At the ML-r²SCAN level, a (301)-oriented HfRuSi$_{2}$ surface [Pnma] shows a vacuum work function of 4.37 eV.